Estimated by a model fitted to DFT

compound	theory	remark	work of separation [J m-2]
Pt6Si5(001) on PdSe(100)	surrogate r2SCAN+rVV10	this method failed a lab check: work of separation	2.02
Pm-3m BaMoO3(100) on Pm-3m LaPd3(110)	surrogate r2SCAN+rVV10	-	2.17
CoPt(001) on c-BN(110)	surrogate r2SCAN+rVV10	this method failed a lab check: work of separation	2.5
CuTe(001) on Nb2B3(010)	surrogate r2SCAN+rVV10	-	2.04
CaGeN2(001) on Sr3Ti2O7(001)	surrogate r2SCAN+rVV10	-	1.78
I41md NbP(001) on P42/mnm NiF2(100)	surrogate r2SCAN+rVV10	this method failed a lab check: work of separation	1.32
PbSe(100) on ThSe2(100)	surrogate r2SCAN+rVV10	-	0.26
La(001) on NaTaO3(001) (orthorhombic perovskite structure)	surrogate r2SCAN+rVV10	this method failed a lab check: a work of adhesion's change between two substrates	1.4
TiIr3(100) on Ti8C5(01-12)	surrogate r2SCAN+rVV10	-	4.84
NaF(100) on SiO2(001) (I-42d)	surrogate r2SCAN+rVV10	-	1.38
SrAg5(11-21) on AlN(11-20)	surrogate r2SCAN+rVV10	this method failed a lab check: work of separation	1.34
Pnnm Zr2Se(100) on Fm-3m LuS(100)	surrogate r2SCAN+rVV10	-	1.34
Nb3B2(100) on Ag3Sn(021)	surrogate r2SCAN+rVV10	-	2.56
Ho(10-10) on MoN(10-10)	surrogate r2SCAN+rVV10	-	3.86
tetragonal YSi2(001) on Sr2Ge(001)	surrogate r2SCAN+rVV10	this method failed a lab check: work of separation	1.36
Cu(110) on NiGe(101)	surrogate r2SCAN+rVV10	-	3.18